W7MoO16 (P-6m2), B on O's site, in the growth that favours it most
functional: ML-r2SCAN+rVV10 with HSE06 band edges
remark: further charges may be stable
formation energy (EF = Eg/2): 3.9 eV

Ta2Pd3Se8 (Pbam), Bi_Se, in the growth that favours it most
functional: ML-r2SCAN with HSE06 band edges
remark: further charges may be stable
formation energy (EF = Eg/2): 1.4 eV

ScBeAl3B2O10 (R-3), interstitial O, in the growth that favours it most
functional: ML-r2SCAN with HSE06 band edges
remark: further charges may be stable
formation energy (EF = Eg/2): 3.4 eV

K2CdGeSe2S2 (C2), As_S
functional: an ML model of the study of a defect (r2SCAN, against HSE06's band edges)
remark: further charges may be stable
defect formation energy E_f (EF at midgap, most favorable chemical potentials): 1.1 eV